Estimates, from a fitted model

Just to confirm, the room-temperature ML-estimated band gap of Fe2.46Al0.29O3.9S0.1 is 1.3 electronvolts.
CeTl2Cl6? ML-estimated band gap is 3.1 electron-volts.
Answer: the room-temperature ML-estimated bandgap of CsSc0.01Pr0.99ZnTe3 is 1.80 eV.
Cu5(NbO4)Te (ML-estimated bandgap: 1.69 electron volts)